Machine-learning estimates for real and hypothetical materials:

ML-r2SCAN run on Al2O3/Sc2O3-doped SiO2 glass (6 mol% Al2O3 and 3.8 mol% Sc2O3) (remark: a learned potential made the glass) finished: formation energy E_f = -3.0 eV atom⁻¹
ML-r2SCAN run on Al2O3-Sc2O3-SiO2-TiO2 glass (27.9 mol% Al2O3, 27.1 mol% Sc2O3 and 15.5 mol% TiO2, balance SiO2) (remark: a learned potential made the glass) finished: formation energy E_f = -3.3 eV atom⁻¹
ML-r2SCAN run on SiO2-MgO-SrO-Al2O3 glass (12.4 mol% MgO, 9.3 mol% SrO and 3.6 mol% Al2O3, balance SiO2) (remark: a learned potential made the glass) finished: formation energy E_f = -3.0 eV atom⁻¹
ML-r2SCAN+D3 run on Sb66As34 glass (remark: a learned potential made the glass) finished: formation energy E_f = 0.0 eV atom⁻¹